Rough figures, taken from calculations and perturbed at random

A defect pair of a native nitrogen interstitial and a native nitrogen interstitial (N_i–N_i) in AlN (aluminium nitride) was studied in approximate HSE06 (remark: the host may rearrange around N_i–N_i(-4); N_i–N_i(-4) may not be converged; N_i–N_i(-6) is lower with its parts further apart; the host may rearrange around N_i–N_i(-6); N_i–N_i(-6) may not be converged; at or just beyond a band edge in HSE06), where its (4-/6-) defect level above the top of the valence band equals 5.89 eV. Within approximate HSE06, interstitial hafnium diffusion in TiO2 (titanium(IV) oxide) (I41/amd) (anatase, 4+ charge state) is found to have a migration barrier in all three dimensions of 2.37 eV.